Output of a DFT surrogate for possibly hypothetical materials (not calculations)

ML-r2SCAN+U run on Ruddlesden-Popper K3Ni2F7, 300 K finished: isotope-pure lattice thermal conductivity (LTC) = 2.93 W m⁻¹ K⁻¹